# Predictions of a model fitted to DFT for real and hypothetical materials (not first-principles results)

H-terminated diamond(111) covered by TiGa3 was studied in ML-r2SCAN, where its interfacial energy γ equals 0.33 J m⁻². Within ML-r2SCAN, Ga2AsSb(110) covered by HfMo2 is found to have an interfacial energy γ of 0.50 J m⁻². Within ML-r2SCAN, α-Ga2O3(0001) covered by ScSb is found to have an interfacial energy γ of -3.33 J m⁻². Within ML-r2SCAN, CdS(0001) covered by CaGe2 is found to have an interfacial energy γ of -1.74 J m⁻². Within ML-r2SCAN, GaAs(100) covered by Zr3Si2 is found to have an interfacial energy γ of 0.18 J m⁻². ZnS(001) covered by Sc2Sb was studied in ML-r2SCAN, where its interfacial energy γ equals -1.15 J m⁻². Si(100) covered by ScRu, with F segregation was studied in ML-r2SCAN, where its interfacial energy γ equals -1.45 J m⁻². Within ML-r2SCAN, BeTe(001) covered by Os is found to have an interfacial energy γ of 2.36 J m⁻². Ti2Pd3 on ZnS(001) was studied in ML-r2SCAN, where its interfacial energy γ equals 0.28 J m⁻². Within ML-r2SCAN, AlGaAs2(110) covered by MoSi2 is found to have an interfacial energy γ of 1.92 J m⁻². Within ML-r2SCAN, AlGaN2(10-10) covered by Tl is found to have an interfacial energy γ of 1.91 J m⁻². Within ML-r2SCAN, AlGaAs2(001) covered by TaSn2 is found to have an interfacial energy γ of 0.89 J m⁻².